Within ML-r2SCAN, Bi and Co on each other's sites in CoBi2 in P21/c (charge: 0) is found to have an energy to exchange two nearby atoms of 3.59 eV. One nickel and one tungsten atom with their lattice sites swapped in Ni$_{2}$W(GeN)$_{8}$ in I4/mcm (charge: 0) was studied in ML-r2SCAN, where its energy to exchange two nearby atoms equals 2.25 eV.